Output of a DFT surrogate for possibly hypothetical materials (not simulated directly)

With ML-r²SCAN+rVV10, we obtain for amorphous Ba₆₇Se₂₃S₁₀ (at.%) (remark: a learned potential made the glass) a mass density of 4.7 g/cm^3.

With ML-DFT (r2SCAN), we obtain for trigonal Li₄Mo₉Te₁₂ in P3̄, trigonal a shear modulus of elasticity of 18 GPa.